Neural-network predictions for possibly hypothetical materials (not simulated directly):

crystal	theory	remark	W_sep [J/m^2]
Nb (110) in contact with Nb2O5 (100) (B-type pentoxide type)	ML-r2SCAN+rVV10	this method failed a lab check	3.44
Tl (0001) in contact with Zr-terminated SrZrO3 (010) (orthorhombic perovskite type)	ML-r2SCAN+rVV10	this method failed a lab check	0.61